Estimated by a model fitted to DFT

| crystal | theory | work of separation [J/m²] |
|---|---|---|
| SnSe(111) (Cmcm) with a tetragonal TeO₂(100) overlayer | ML-r2SCAN+rVV10 | 0.36 |
| P4/nmm Ta2Se(001) on Fm-3m Co2MnSi(111) | ML-r2SCAN+rVV10 | 1.68 |